Values estimated by a neural network for real and hypothetical materials (not calculations)

crystal  space group  method  limiting efficiency of a 0.5-micrometre-thick solar cell based on the direct absorption spectrum [%]
Sm3RuO7  C2221  ML-r²SCAN shifted to the HSE06 gap  11.4
CrAs₅S₁₂  P4̄m2, tetragonal  ML-r²SCAN+U shifted to the HSE06 gap  20.1
CaTi4(PO4)6  R-3  ML-r²SCAN shifted to the HSE06 gap  0.0
Rb₂AgBiF₆  Fm3̄m, cubic  ML-r²SCAN+rVV10 shifted to the HSE06 gap  0.0
KGd₂Ag₃Te₅  Cmcm, orthorhombic  ML-r²SCAN+rVV10 shifted to the HSE06 gap  21.4
silicon nitride imide (Si₂N₃H)  Cmc2₁, orthorhombic  ML-r²SCAN shifted to the HSE06 gap  0.0
Rb₂HfU₃O₁₂  R3̄m, rhombohedral  ML-r²SCAN shifted to the HSE06 gap  0.1
MgOsTe₄  P2/m, monoclinic  ML-r²SCAN shifted to the HSE06 gap  15.3